Q: What does ML-r2SCAN+rVV10 with HSE06 band edges give for the tetragonal HgI2(001)/orthorhombic SrH2(100) heterojunction?
A: The VBO (film relative to the substrate) is -0.37 eV.

Q: What does ML-r2SCAN+rVV10 with HSE06 band edges give for the scheelite CaWO4(001)/orthorhombic K2PtS2(011) heterojunction?
A: The VBO (film relative to the substrate) is -4.01 eV.

Q: What does ML-r2SCAN+rVV10 with HSE06 band edges give for the SiC(110) (F-43m)/tetragonal CuGaSe2(101) heterojunction?
A: The VBO (film relative to the substrate) is -0.91 eV.

Q: What does ML-r2SCAN+rVV10 with HSE06 band edges give for the orthorhombic PbZrO3(100)/orthorhombic ZnGeN2(010) heterojunction?
A: The VBO (film relative to the substrate) is 0.65 eV.

Q: What does ML-r2SCAN+rVV10 with HSE06 band edges give for the orthorhombic YF3(010)/orthorhombic ScAlN2(010) [wurtzite (10-10)] heterojunction?
A: The VBO (film relative to the substrate) is -5.50 eV.

Q: What does ML-r2SCAN+rVV10 with HSE06 band edges give for the olivine-type BeAl2O4(101)/tetragonal CuInSe2(101) heterojunction?
A: The VBO (film relative to the substrate) is -3.35 eV.

Q: What does ML-r2SCAN+rVV10 with HSE06 band edges give for the orthorhombic AlGaN2(100) [wurtzite (11-20)]/rosiaite-type PbSb2O6(10-12) heterojunction?
A: The VBO (film relative to the substrate) is 0.51 eV.

Task: estimate the ML-r2SCAN+rVV10 with HSE06 band edges result for the cuprite Cu2O(110)/cubic In2O3(100) heterojunction.
Answer: VBO (film relative to the substrate) 2.07 eV

Q: What does ML-r2SCAN+rVV10 with HSE06 band edges give for the cubic RbH(100)/orthorhombic SrHfO3(010) heterojunction?
A: The VBO (film relative to the substrate) is 0.52 eV.

Q: What does ML-r2SCAN+rVV10 with HSE06 band edges give for the cubic Rb2PbCl6(100)/tetragonal Ca4Sb2O(001) heterojunction?
A: The VBO (film relative to the substrate) is -2.38 eV.

Task: estimate the ML-r2SCAN+rVV10 with HSE06 band edges result for C2/m AlNbO4(110) on Cmc21 K2S3(110), fit 2.
Answer: VBO (film relative to the substrate) -3.06 eV

Q: What does ML-r2SCAN+rVV10 with HSE06 band edges give for the corundum-type Mg4Nb2O9(0001)/cubic Si(110) heterojunction?
A: The VBO (film relative to the substrate) is -2.12 eV.

Task: estimate the ML-r2SCAN+rVV10 with HSE06 band edges result for Cm AlGa3N4(010) [wurtzite (11-20)] on Fd-3m Si(100).
Answer: VBO (film relative to the substrate) -2.12 eV

Task: estimate the ML-r2SCAN+rVV10 with HSE06 band edges result for the Ruddlesden-Popper Ca3Ti2O7(110)/ferroelectric orthorhombic ZrO2(100) heterojunction.
Answer: VBO (film relative to the substrate) 0.22 eV

Q: What does ML-r2SCAN+rVV10 with HSE06 band edges give for the hexagonal YCuO2(10-10)/tetragonal CdZnTe2(100) [zincblende (110)] heterojunction?
A: The VBO (film relative to the substrate) is -1.02 eV.

Q: What does ML-r2SCAN+rVV10 with HSE06 band edges give for P63mc ZnO(10-10) on Pmc21 ScAlN2(100) [wurtzite (11-20)]?
A: The VBO (film relative to the substrate) is -1.04 eV.

Q: What does ML-r2SCAN+rVV10 with HSE06 band edges give for the cubic RbI(100)/orthorhombic Sr2In2O5(100) heterojunction?
A: The VBO (film relative to the substrate) is -1.61 eV.

Task: estimate the ML-r2SCAN+rVV10 with HSE06 band edges result for Pa-3 SrN2O6(110) on Pm-3m CsPbBr3(100).
Answer: VBO (film relative to the substrate) -4.05 eV

Q: What does ML-r2SCAN+rVV10 with HSE06 band edges give for I41/amd TiO2(112) on I-42d SiO2(100)?
A: The VBO (film relative to the substrate) is 0.92 eV.

Task: estimate the ML-r2SCAN+rVV10 with HSE06 band edges result for the hexagonal InGaO3(10-12)/orthorhombic PtF4(010) heterojunction.
Answer: VBO (film relative to the substrate) -0.18 eV

Task: estimate the ML-r2SCAN+rVV10 with HSE06 band edges result for the cubic GaAs(110)/rhombohedral LaSb5O12(10-11) heterojunction.
Answer: VBO (film relative to the substrate) 2.78 eV

Q: What does ML-r2SCAN+rVV10 with HSE06 band edges give for Pa-3 RuTe2(111) on F-43m InSb(111)A?
A: The VBO (film relative to the substrate) is -0.78 eV.

Task: estimate the ML-r2SCAN+rVV10 with HSE06 band edges result for the rhombohedral Bi2Se3(0001)/antiperovskite K3AuO(100) heterojunction.
Answer: VBO (film relative to the substrate) -0.67 eV

Task: estimate the ML-r2SCAN+rVV10 with HSE06 band edges result for the Th3P4-type Th3Sb4(110)/tetragonal ZnGa2S4(100) heterojunction, lattice match 2.
Answer: VBO (film relative to the substrate) 1.89 eV

Q: What does ML-r2SCAN+rVV10 with HSE06 band edges give for the trigonal La2O2S(0001)/trigonal Er2O2Se(0001) heterojunction (remark: 4f levels left out)?
A: The VBO (film relative to the substrate) is -1.46 eV.

Q: What does ML-r2SCAN+rVV10 with HSE06 band edges give for F-43m GaAs(111)B on P-3m1 PtS2(0001)?
A: The VBO (film relative to the substrate) is 0.82 eV.

Task: estimate the ML-r2SCAN+rVV10 with HSE06 band edges result for P4/nmm ThOS(001) on C2/m Ga2O3(100).
Answer: VBO (film relative to the substrate) 0.94 eV

Task: estimate the ML-r2SCAN+rVV10 with HSE06 band edges result for the tetragonal NiSi3P4(102)/orthorhombic HfGeTe4(010) heterojunction.
Answer: VBO (film relative to the substrate) -0.25 eV

Task: estimate the ML-r2SCAN+rVV10 with HSE06 band edges result for the cubic Ge(100)/hexagonal BaAgSb(10-10) heterojunction.
Answer: VBO (film relative to the substrate) -0.20 eV

Task: estimate the ML-r2SCAN+rVV10 with HSE06 band edges result for the orthorhombic Bi2GeO5(100)/orthorhombic Rb2S3(010) heterojunction.
Answer: VBO (film relative to the substrate) -1.89 eV

Task: estimate the ML-r2SCAN+rVV10 with HSE06 band edges result for the rhombohedral BaSnF6(01-12)/monoclinic CuNbO3(110) heterojunction.
Answer: VBO (film relative to the substrate) -4.75 eV

Q: What does ML-r2SCAN+rVV10 with HSE06 band edges give for the spinel MgSc2S4(100)/tetragonal Ba4Sb2O(001) heterojunction?
A: The VBO (film relative to the substrate) is -2.43 eV.